Within ML-r2SCAN+rVV10 shifted to the HSE06 gap, CuSb2Ba2F16 (space group I-42m) is found to have a predicted E_onset − E_g of 1.246 eV. Ru3N (space group P21/c) was studied in ML-DFT (r2SCAN), where its Fermi-level density of states g(E_F) in the presence of SOC equals 0.574 per eV per atom. V6SiGe2Ru15 (space group C2/m) was studied in ML-DFT (r2SCAN) (remark: probably metallic, and in good metals electrons carry most of the heat), where its minimum lattice thermal conductivity equals 1.37 W m⁻¹ K⁻¹. Co2TiSn (space group Pmma) was studied in ML-DFT (r2SCAN), where its highest plasma frequency ω_p in any direction equals 3.37 eV.